Surrogate-model predictions

| Compound | Symmetry | System | Functional | Remark | Result |
|---|---|---|---|---|---|
| wurtzite ZnO | P63mc | P_O substitutional defect and one Ag atom in place of a host Zn atom on neighbouring sites | ML-HSE06 | - | pair binding energy (Ag_Zn(-1) + P_O(0) → Ag_Zn–P_O(-1)) 0.61 eV |
| monoclinic ZrO2 | - | La on the Zr sublattice in the first coordination shell of the In-on-Zr substitution | ML-predicted HSE06 | - | binding energy when E_F lies at the conduction band's bottom -0.03 eV |
| MgO | - | Pt atom at an interstitial site [+2], rock-salt | ML-estimated r2SCAN | - | hopping barrier for long-range diffusion 1.2 eV |
| monoclinic HfO2 | - | 1NN complex of S substituting for O with P at a site normally held by Hf | surrogate HSE06 | - | energy lowering upon pairing, P_Hf(-3) + S_O(0) → P_Hf–S_O(-3) 1.52 eV |
| SiGe, ordered as zinc blende (the real alloy is random) | - | P on Ge's site next to Ru on Ge's site | surrogate HSE06 | - | binding energy at E_F = the conduction band's bottom 0.44 eV |
| 4H-SiC | - | interstitial Cu atom [+2] | surrogate HSE06 | - | long-range migration barrier 1.8 eV |
| α-Al2O3 | - | Y in place of one Al atom paired with a Li_i interstitial | ML-estimated HSE06 | - | fixed-charge binding energy for Y_Al(0) + Li_i(-1) → Y_Al–Li_i(-1) 0.96 eV |
| diamond cubic Si | Fd-3m | Li_i interstitial beside S on the Si site | ML-HSE06 | shallow levels aren't counted | transition level above valence band (+2/+1) 0.06 eV |
| wurtzite AlN | P63mc | complex of Na at an Al site and Sr at an Al site | ML-estimated HSE06 | shallow levels aren't counted | transition level above valence band (-2/-3) 2.57 eV |
| C | Fd-3m | vanadium migration by the vacancy mechanism, diamond-cubic, on C's site, paired with a vacancy of C, charge 0 | ML-r²SCAN | - | migration barrier 6.73 eV |
| ZB GaAs | - | complex of an Ag atom occupying a Ga site and a H interstitial | surrogate HSE06 | - | binding energy for all-neutral constituents 2.02 eV |
| ZrSiO4 | I41/amd | Fe on Si's site next to P on Si's site | ML-predicted HSE06 | - | binding energy (positive if they attract) (Fe_Si(-2) + P_Si(-1) → Fe_Si–P_Si(-3)) -0.07 eV |
| cubic BN | - | As_B-Cu_i pair | estimated HSE06 | shallow levels aren't counted | +3/+1 ionization level above the VBM 2.41 eV |
| zinc-blende BAs | - | Ta on B's site next to interstitial Li | ML-estimated HSE06 | - | fixed-charge binding energy for Ta_B(+2) + Li_i(+1) → Ta_B–Li_i(+3) -0.63 eV |
| cubic In2O3 | - | nearest-neighbor pair of an extra, interstitial C atom and N at an O site | surrogate HSE06 | shallow levels aren't counted | thermodynamic +5/+3 level above the valence band 0 eV |
| crystalline InGaZnO4, with Ga and Zn ordered in rows | - | Sc_In-Ga_i pair | ML-predicted HSE06 | - | binding energy at E_F = the conduction band's bottom 0.29 eV |